{"compound": "V6CdMnB4", "space_group": "Cm", "system": "(001) surface", "method": "ML-r2SCAN", "adsorption energy of H₂O calculated with the r²SCAN functional [eV]": -0.64}
{"compound": "Tc₈In₄Zr₃LaN₂(010) surface", "space_group": "#38", "method": "an ML model of the study of adsorption in HSE06+D4 (starting from r2SCAN+rVV10's structures)", "HSE06-D4 adsorption energy of COOH [eV]": -2.03}
{"compound": "NiAgBi(010) surface", "space_group": "#63", "method": "ML-RPBE", "energy of hydrogen adsorption with the revised Perdew–Burke–Ernzerhof (RPBE) functional [eV]": 0.30}
{"compound": "LaMgZn2In", "space_group": "I-4m2", "system": "(100) surface", "method": "ML-r2SCAN", "hydrogen adsorption energy calculated with the r²SCAN functional [eV]": -0.59}
{"compound": "Al₂In₃Ca₃(010) surface", "space_group": "#63", "method": "an ML model of the study of adsorption in HSE06 (starting from r2SCAN's structures)", "HSE06 adsorption energy of OH [eV]": -1.45}
{"compound": "SnIrHf(331) surface", "space_group": "#216", "method": "ML-RPBE", "energy of sulfur adsorption with the revised Perdew–Burke–Ernzerhof (RPBE) functional [eV]": -2.13}
{"compound": "Zn₆Pd₄Sr(100) surface", "space_group": "#12", "method": "ML-RPBE", "energy of nitrogen adsorption with the revised Perdew–Burke–Ernzerhof (RPBE) functional [eV]": 0.69}
{"compound": "Co₇Cu₃(112̄) surface", "space_group": "#12", "method": "an ML model of the study of adsorption in HSE06 (starting from r2SCAN's structures)", "F adsorption energy (HSE06) [eV]": -0.50}